{"compound": "FeI2 in bilayer form", "method": "ML-r²SCAN+rVV10", "remark": "this method failed a lab check", "ideal work of separation [J/m2]": 0.216}